calcium sulfate (001) (Cmcm) covered by NiMnSb(111) (F-43m) by ML-r2SCAN+rVV10 with HSE06 band edges (remark: this method failed a lab check) → ΦBn 3.18 eV
amorphous Bi63Ge37 oxide by ML-r2SCAN+rVV10 (remark: a learned potential made the glass) → Young modulus 50.3 GPa
Be2GeSnP4 (#176), Ni_{Be} by ML-HSE06 (remark: further charges may be stable) → transition level ε(-1/0) measured from the VBM 0.89 eV
β-(AlxGa1−x)2O3 (x = 0.25)/β-(AlxGa1−x)2O3 (x = 0.625) heterojunction, (010) orientation, at the in-plane lattice constant of β-Al0.75In0.5Ga0.75O3 by an ML model of a dielectric-dependent hybrid + SOC (remark: this method failed a lab check) → valence-band edge of β-Al0.5Ga1.5O3 above that of β-Al1.25Ga0.75O3 0.16 eV
(0 0 1) MoLi3RbO5 surface (#2) by ML-r2SCAN+U → VBM depth below vacuum 4.29 eV
amorphous Si45Mg33Al22 oxide by ML-r2SCAN with HSE06's shift (remark: a learned potential made the glass; this method failed a lab check) → predicted Tauc gap 5.94 eV
Ag6ZrHf5 (#65) by ML-r2SCAN → ħω_p 3.67 eV
CrIr (Pmma) by ML-r2SCAN, quasi-harmonic to first order → r²SCAN orientation-averaged coefficient of linear thermal expansion at room temperature 8.4 ppm/K